Values estimated by a neural network for materials that may not exist (not first-principles results).

Cr₅O₁₂ (space group Pbcn) / ML-r2SCAN+U (remark: without LO-TO splitting) / highest-frequency Γ mode without LO–TO splitting: 1071 cm⁻¹
NiTiMoO₆ (space group Pbcn) / ML-r2SCANh (remark: without LO-TO splitting) / highest-frequency Γ mode without LO–TO splitting: 892 cm⁻¹
LaAgAsF (space group P4/nmm) / ML-r2SCANh (remark: without LO-TO splitting) / highest-frequency Γ mode without LO–TO splitting: 276 cm⁻¹
MgFe₃O₄ (space group P2/m) / ML-r2SCAN+U (remark: without LO-TO splitting) / highest-frequency Γ mode without LO–TO splitting: 549 cm⁻¹
MgCd₃Te₄ (space group P4̄3m) / ML-r2SCAN+rVV10 (remark: without LO-TO splitting) / highest-frequency Γ mode without LO–TO splitting: 250 cm⁻¹
RbBaP₃O₉·3H₂O (space group P1̄) / ML-DFT-r2SCAN (remark: without LO-TO splitting) / highest-frequency Γ mode without LO–TO splitting: 3617 cm⁻¹
Ba4Ga4GeSe12 (space group P-421c) / ML-r2SCAN+rVV10 (remark: without LO-TO splitting) / highest-frequency Γ mode without LO–TO splitting: 303 cm⁻¹
LaPd (space group P-6m2) / ML-DFT-r2SCAN (remark: without LO-TO splitting) / highest-frequency Γ mode without LO–TO splitting: 115 cm⁻¹
Mg₄Ir₇Ge₆ (space group Im3̄m) / ML-DFT-r2SCAN (remark: without LO-TO splitting) / highest-frequency Γ mode without LO–TO splitting: 279 cm⁻¹
Np₂GeO₆ (space group P4₂/mnm) / ML-DFT-HSE06 (remark: without LO-TO splitting) / highest-frequency Γ mode without LO–TO splitting: 725 cm⁻¹
Cr₂VO₂(PO₄)₂ (space group P2₁/c) / ML-r2SCAN+U (remark: without LO-TO splitting) / highest-frequency Γ mode without LO–TO splitting: 1159 cm⁻¹
LiBeZnCd₃P₉ (space group P31m) / ML-r2SCAN+rVV10 (remark: without LO-TO splitting) / highest-frequency Γ mode without LO–TO splitting: 556 cm⁻¹
CaLa₄Te₃O₁₃ (space group P6₃) / ML-DFT-r2SCAN (remark: without LO-TO splitting) / highest-frequency Γ mode without LO–TO splitting: 748 cm⁻¹
KTa₂Cr₂PdO₁₀ (space group Pc) / ML-r2SCAN+U (remark: without LO-TO splitting) / highest-frequency Γ mode without LO–TO splitting: 845 cm⁻¹
BiZrSbO₆ (space group P3̄1c) / ML-DFT-r2SCAN (remark: without LO-TO splitting) / highest-frequency Γ mode without LO–TO splitting: 677 cm⁻¹
Zn₄O₃S (space group I4̄2m) / ML-DFT-r2SCAN (remark: without LO-TO splitting) / highest-frequency Γ mode without LO–TO splitting: 498 cm⁻¹
zirconium selenite (Zr(SeO₃)₂) (space group P2₁/c) / ML-DFT-r2SCAN (remark: without LO-TO splitting) / highest-frequency Γ mode without LO–TO splitting: 924 cm⁻¹
Sr₂CdP₂ (space group Cmc2₁) / ML-r2SCAN+rVV10 (remark: without LO-TO splitting) / highest-frequency Γ mode without LO–TO splitting: 269 cm⁻¹
Cs₃Lu₂Cl₉ (space group Cmce) / ML-r2SCAN+rVV10 (remark: without LO-TO splitting) / highest-frequency Γ mode without LO–TO splitting: 302 cm⁻¹
RbSeO₂F (space group Pnma) / ML-DFT-r2SCAN (remark: without LO-TO splitting) / highest-frequency Γ mode without LO–TO splitting: 905 cm⁻¹
GeZrTe (space group P2₁/c) / ML-DFT-r2SCAN (remark: without LO-TO splitting) / highest-frequency Γ mode without LO–TO splitting: 235 cm⁻¹
Rb₂PaTaO₆ (space group P1̄) / ML-DFT-r2SCAN (remark: without LO-TO splitting) / highest-frequency Γ mode without LO–TO splitting: 843 cm⁻¹
perovskite erbium chromite / ML-r2SCAN+U (remark: without LO-TO splitting) / highest-frequency Γ mode without LO–TO splitting: 706 cm⁻¹
BeAlO(PO4) (space group Pnma) / ML-DFT-r2SCAN (remark: without LO-TO splitting) / highest-frequency Γ mode without LO–TO splitting: 1273 cm⁻¹
RbCuO (space group I4/mmm) / ML-DFT-r2SCAN (remark: without LO-TO splitting) / highest-frequency Γ mode without LO–TO splitting: 619 cm⁻¹
CsCu(SO₄)₂ (space group P1̄) / ML-DFT-r2SCAN (remark: without LO-TO splitting) / highest-frequency Γ mode without LO–TO splitting: 1248 cm⁻¹
Fe3Nb2O8 (space group I41/a) / ML-r2SCAN+U (remark: without LO-TO splitting) / highest-frequency Γ mode without LO–TO splitting: 796 cm⁻¹
silver bismuth sulfide (AgBiS₂) (space group P3m1) / ML-DFT-r2SCAN (remark: without LO-TO splitting) / highest-frequency Γ mode without LO–TO splitting: 284 cm⁻¹
CaHg7Zn8S16 (space group P1) / ML-r2SCAN+rVV10 (remark: without LO-TO splitting) / highest-frequency Γ mode without LO–TO splitting: 343 cm⁻¹
BaSrH₂F₂ (space group P3̄c1) / ML-r2SCAN+rVV10 (remark: without LO-TO splitting) / highest-frequency Γ mode without LO–TO splitting: 895 cm⁻¹
Cs2Cu2Br3Cl3 (space group Pbcm) / ML-r2SCAN+U+rVV10 (remark: without LO-TO splitting) / highest-frequency Γ mode without LO–TO splitting: 301 cm⁻¹
Ca₆N₂S₃ (space group R3̄c) / ML-DFT-r2SCAN (remark: without LO-TO splitting) / highest-frequency Γ mode without LO–TO splitting: 511 cm⁻¹